* I-42d ZnSiAs2(110) on R-3m Cs2O(0001), fit 2: ML-r2SCAN+rVV10 interface dipole 2.59 eV
* BeO(11-20) on top of RuSi(100): ML-r2SCAN+rVV10 interface dipole -0.69 eV
* B6As(10-11) on top of LaAsTe(101): ML-r2SCAN+rVV10 interface dipole 1.53 eV
* Na2Te(110) on top of Ba3V2O8(0001): ML-r2SCAN+rVV10 interface dipole 2.17 eV
* Sb2Te3(0001) on top of BeS(111)A, coincidence cell 4: ML-r2SCAN+rVV10 interface dipole -0.61 eV
* P21 Te2O5(001) on Fd-3m Si(111): ML-r2SCAN+rVV10 interface dipole 1.10 eV
* Nb5N6(10-10) on top of monoclinic HfZrO4(001) [ferroelectric hafnia (100)]: ML-r2SCAN+rVV10 interface dipole -0.68 eV
* Ti2AlC(0001) on top of Si(111), coincidence cell 2: ML-r2SCAN+rVV10 interface dipole 0.24 eV
* rhombohedral Al2O3(0001) on top of WO3(001): ML-r2SCAN+rVV10 interface dipole -0.11 eV
* ScAlN2(010) [wurtzite (10-10)] on top of CaWO4(001): ML-r2SCAN+rVV10 interface dipole -1.06 eV
* KMgF3(100) on top of MgO(100): ML-r2SCAN+rVV10 interface dipole -0.11 eV
* CoSi2(110) on top of CuInS2(110): ML-r2SCAN+rVV10 interface dipole 0.30 eV
* MgBr2(0001) on top of CuInS2(101): ML-r2SCAN+rVV10 interface dipole -0.11 eV
* ε-GaSe(0001) on top of GaO2H(100): ML-r2SCAN+rVV10 interface dipole -0.04 eV
* TiRe(110) on top of Gd3BiO3(100): ML-r2SCAN+rVV10 interface dipole 1.76 eV
* Co2AlSi2(01-11) on top of NaScO2(0001): ML-r2SCAN+rVV10 interface dipole 2.44 eV